These calculated values have been blurred a little, so none is exact

Task: estimate the approximate HSE06 result for mobile interstitial Ag with charge +1 in SiC (4H).
Answer: energy barrier for diffusion (excluding formation) (within the (0 0 1) plane) 0.35 eV

Q: What does approximate HSE06 give for a nearest-neighbor pair of an oxygen vacancy and a Hf_Al substitution in θ-Al2O3 (remark: Hf_Al–v_O(+3) has rearranged away from the named sites)?
A: The binding energy for E_F pinned at the valence band's top is -0.74 eV.

Task: estimate the approximate r2SCAN result for interstitially diffusing Mn with charge 0 in BAs (zinc-blende, unpaired electrons: 3).
Answer: energy barrier for diffusion (excluding formation) (in all three dimensions) 1.7 eV

Task: estimate the approximate HSE06 result for a complex of F occupying one O site and an extra H atom between lattice sites at nearest-neighbour separation in bixbyite In2O3.
Answer: complex binding energy with E_F at the host's own trapped hole's level -0.67 eV

Q: What does approximate HSE06 give for Sc at a site normally held by Hf paired with the Cu_i defect at nearest-neighbour distance in monoclinic HfO2?
A: The position of the 0/-2 level above the VBM is 5.21 eV.

Q: What does approximate r2SCAN give for the +1 state of Cu in interstitial configuration in anatase TiO2?
A: The migration barrier (in all three dimensions) is 0.46 eV.

Task: estimate the approximate HSE06 result for one N atom in place of a host O atom in the first coordination shell of the B_Si substitutional defect in α-quartz SiO2 (remark: B_Si–N_O(+3) may not be converged; B_Si–N_O(+2) has rearranged away from the named sites; the host may rearrange around B_Si–N_O(+2); the host may rearrange around B_Si–N_O(+3)).
Answer: position of the +3/+2 level above the VBM -0.2 eV

Q: What does approximate HSE06 give for Li substituting for Ga paired with one N atom in place of a host O atom at nearest-neighbour distance in β-Ga2O3?
A: The stabilization energy of the pair in Li_Ga(-1) + N_O(+1) → Li_Ga–N_O(0) is 1.71 eV.